Estimates, from a fitted model

Columns: ML-estimated Debye temperature [K]; ML-estimated highest phonon frequency [cm⁻¹]; ML-estimated melting point [K]
YbSnCu4 = 280 253 1234
Ba3 In11 (Immm, No. 71) = 190 144 1003
LuPd5Sn2 = 230 215 1588
Be2.112Fe0.528GeTe2 = 300 539 1246
Al0.87Co1.13 = 540 400 1550
Ir2 S7 Y2 = 310 391 1702
Au1 Ni1 Si1 V1 = 260 359 1368
Al16 Co7 Er6 = 390 385 1499